Compound; Space group; Functional; Phonon-limited resistivity at 300 K [μΩ cm]
Ti₆SiN₄; C2/m; ML-DFT (PBEsol); 59
SrPdSn₃; I4mm; ML-r2SCAN meta-GGA; 23.0
Ni₄Pt; P4̄2₁c; ML-r2SCAN meta-GGA; 5.7
LiCuCa; P4mm; ML-r2SCAN meta-GGA; 11.9